# Learned estimates of DFT results for materials that may not exist

[ML-HSE] monoclinic BaTa2O3(AsO4)(As2O7) (No. 9): estimated band gap E_g = 1.6 eV